# Surrogate-model predictions for possibly hypothetical materials (not first-principles results)

ScZrPd3 in C2/m, (20-1) surface plane by ML-r2SCAN => adsorption energy of H by r2SCAN -0.70 eV
Mg3ScV2In2 in Cmmm, (001) surface by an ML model of the study of adsorption in HSE06+D4 (starting from r2SCAN's structures) => adsorption energy of S by HSE06+D4 -2.84 eV
Hf9N10 in P2/m, (112) surface plane by an ML model of the study of adsorption in HSE06 (starting from r2SCAN's structures) => adsorption energy of H by HSE06 -0.54 eV
V3Sn4C2 in R-3m, (0001) surface by an ML model of the study of adsorption in HSE06 (starting from r2SCAN's structures) => adsorption energy of O by HSE06 1.28 eV
FeSb3O6 in P6_3/mmc, (11-22) surface plane by ML-r2SCAN => adsorption energy of H by r2SCAN -0.36 eV
Sr3SeO6 in R-3, (10-14) surface plane by ML-RPBE => adsorption energy of CO by RPBE -0.75 eV
Ag2FeS3 in C2/m, (10-1) surface plane by ML-RPBE => adsorption energy of CO by RPBE -0.22 eV
Au6Ge2Bi in C2/m, (20-1) surface plane by ML-r2SCAN => adsorption energy of OOH by r2SCAN 3.60 eV
ThNi5Si3 in Cmcm, (113) surface plane by an ML model of the study of adsorption in HSE06 (starting from r2SCAN's structures) => adsorption energy of H by HSE06 -0.85 eV
Mo2IrC in I4mm, (110) surface plane by ML-BEEF-vdW, on RPBE's structures => adsorption energy of CO by BEEF-vdW -1.89 eV
NiPd6Ag2 in Fmmm, (001) surface plane by ML-RPBE => adsorption energy of H by RPBE -0.26 eV
Nb7VMo4Ru49 in P-4, (112) surface plane by ML-RPBE => adsorption energy of O by RPBE -0.98 eV
Rh3Sc in I4/mmm, (112) surface plane by ML-RPBE => adsorption energy of H by RPBE -0.67 eV
HfCuAl5 in P4/mmm, (001) surface plane by an ML model of the study of adsorption in HSE06 (starting from r2SCAN's structures) => adsorption energy of H by HSE06 -0.22 eV
Mn3RhAs4 in Pm, (012) surface plane by an ML model of the study of adsorption in HSE06 (starting from r2SCAN's structures) => adsorption energy of H by HSE06 -0.22 eV
HfMnSb in F-43m, (111) surface plane by ML-RPBE => adsorption energy of CO by RPBE -2.02 eV